Calculated results with some random noise added

Q: What does approximate HSE06 give for Ca on Hf's site next to Mg on Hf's site in monoclinic HfO2 (space group P21/c) (remark: Ca_Hf–Mg_Hf(-4) may not be converged)?
A: The complex binding energy for E_F at midgap (energy cost of separating the pair) is -0.37 eV.

Q: What does approximate HSE06 give for the (Li_{Al}–O_{N}) defect complex in AlN?
A: The complex binding energy for Li_{Al}′′ + O_{N}^{•} -> (Li_{Al}–O_{N})′ (energy cost of separating the pair) is 1.95 eV.